Within ML-r2SCAN, NiGa$_{6}$Na$_{2}$Ge$_{4}$Te$_{16}$(10$\bar{1}$) surface (P2$_{1}$, No. 4) is found to have an ionization energy of 4.99 eV. IrRb$_{3}$F$_{6}$(100) surface (C2/m, No. 12) was studied in ML-r2SCAN, where its ionization energy equals 3.53 eV. The (103) surface of Sr2SeS (P4/mmm) was studied in ML-r2SCAN+rVV10, where its ionization energy equals 4.63 eV. The (01-12) surface of SbTiF6 (R-3) was studied in ML-r2SCAN+rVV10, where its ionization energy equals 4.99 eV.